Learned estimates of DFT results for known or invented materials:

Hf13Ga3 [Fm-3] | ML-r2SCAN | estimated band gap 0.00 eV
Hf4MoC5 [R-3m] | ML-r2SCAN | estimated band gap 0.00 eV
Si7H5ClN2O2 [P-1] | ML-r2SCAN+rVV10 | estimated band gap 2.46 eV
TlTaSO3 [P1] | ML-r2SCAN+rVV10 | estimated band gap 1.93 eV
In4CuSr [Cmcm] | ML-r2SCAN | estimated band gap 0.00 eV
SnIn2SrN4 [P3_121] | ML-r2SCAN | estimated band gap 0.66 eV
Au2Ta3Se [P4/nmm] | ML-r2SCAN+rVV10 | estimated band gap 0.00 eV
Ir4La8Ca [C2/m] | ML-PBEsol | estimated band gap 0.00 eV
La4Zr4Al2Ga5Ru5 [Pmn21] | ML-r2SCAN | estimated band gap 0.00 eV
SrHICl4 [P21/c] | ML-r2SCAN+rVV10 | estimated band gap 2.62 eV
NiHo2Ge4O12 [P-1] | ML-r2SCAN (remark: 4f levels left out) | estimated band gap 2.72 eV
W6V3Zn [P-1] | ML-r2SCAN | estimated band gap 0.00 eV
Ag5PtCa6 [Cmmm] | ML-r2SCAN | estimated band gap 0.00 eV
Mg4Ge3 [I-43d] | ML-r2SCAN+rVV10 | estimated band gap 0.00 eV
Ca4Sc4Zn16Pd5 [P-31c] | ML-r2SCAN | estimated band gap 0.00 eV
Ca3RuInP4 [P21212] | ML-PBEsol | estimated band gap 0.00 eV